{"compound": "Na2Hf6O13", "space_group": "C2/m", "system": "(101)-oriented surface, from the bulk band edges", "method": "ML-HSE06", "ionisation energy [eV]": 7.4}
{"compound": "Mg2TaO3N", "space_group": "Cmcm", "system": "(100)-oriented surface, from the bulk band edges", "method": "ML-r²SCAN", "ionisation energy [eV]": 5.1}
{"compound": "CaBe2Al2N4", "space_group": "P-3m1", "system": "(10-11) surface, from the bulk band edges", "method": "ML-HSE06", "ionisation energy [eV]": 4.0}
{"compound": "Sr2As2O7", "space_group": "C2/m", "system": "(31-1)-oriented surface, from the bulk band edges", "method": "ML-HSE06", "ionisation energy [eV]": 7.5}
{"compound": "BeBi2Au2O2F18", "space_group": "C2/m", "system": "(10-1)-oriented surface, from the bulk band edges", "method": "ML-HSE06", "ionisation energy [eV]": 10.6}
{"compound": "RaAg4Te3", "space_group": "P4/mmm", "system": "(001) surface, from the bulk band edges", "method": "ML-HSE06", "ionisation energy [eV]": 2.5}
{"compound": "AgTiO(AsO4)", "space_group": "C2/c", "system": "(100)-oriented surface, from the bulk band edges", "method": "ML-HSE06", "ionisation energy [eV]": 7.3}
{"compound": "GeTe2", "space_group": "I-42d", "system": "(101)-oriented surface, from the bulk band edges", "method": "ML-r²SCAN", "ionisation energy [eV]": 5.0}